# Approximate values from a learned model for materials that may not exist (not simulated directly)

ML-r2SCAN+rVV10 run on AgTiNbO5 [Cm] finished: bulk modulus = 127 GPa
ML-DFT (r2SCAN) run on Pb3In/amorphous Al2O3 interface (remark: a learned potential made the glass) finished: unrelaxed W_sep = 0.27 J/m^2
ML-r2SCAN+rVV10 run on P63/mmc Co(0001) on P6322 CaTa4O11(10-12) (remark: this method failed a lab check) finished: work of separation per unit area = 1.39 J/m^2
ML-DFT (r2SCAN) run on Sr2Cu3In5 [P4mm] finished: electrical resistivity at 300 K = 15.6 micro-ohm cm
ML-r2SCAN+rVV10 run on tetragonal BaTe3 (100) with a hexagonal Co (0001) overlayer (remark: this method failed a lab check) finished: work of separation per unit area = 1.76 J/m^2
ML-DFT (r2SCAN) run on ErPdSn [P-62m] finished: electrical resistivity at 300 K = 33.5 micro-ohm cm
ML-DFT (r2SCAN) run on Sb3PdRuW6 [I4/mcm], Sb/W site exchange, charge: 0 finished: energy cost of swapping two nearby atoms = 2.20 eV
ML-DFT (r2SCAN) run on LaSi2H5C3N4 [P-1], (001) surface finished: E_vac − E_VBM = 5.45 eV
ML-r2SCAN and r2SCAN+rVV10 run on Rb4TaVAg2Se8 [Cc] finished: static dielectric constant = 7.6
ML-r2SCAN+rVV10 with HSE06 band edges run on cubic BaF2 (110)/orthorhombic Sb2S3 (100) heterojunction finished: VBO (BaF2 relative to Sb2S3) = -3.45 eV
ML-DFT (r2SCAN) run on PdRh5Ga6(11-20) slab [P-3m1] finished: surface energy σ = 1.21 J/m^2
ML-r2SCAN with HSE06 band edges run on TiZn3/c-BN (110) metal-semiconductor junction (remark: this method failed a lab check) finished: n-type SBH = 3.02 eV